ML-r²SCAN predicts that amorphous Si19.2Ca9.2Ti5.2Al3.3O63 (remark: a learned potential made the glass) has an ε_s of 8.1.
an ML model of a dielectric-dependent hybrid + SOC gives BaHf0.5Ti0.5O3/La0.5Bi0.5Sc0.5In0.5O3 on a (001) LaScO3 substrate (remark: this method failed a lab check) a VBM of BaHf0.5Ti0.5O3 relative to La0.5Bi0.5Sc0.5In0.5O3 of -0.80 eV.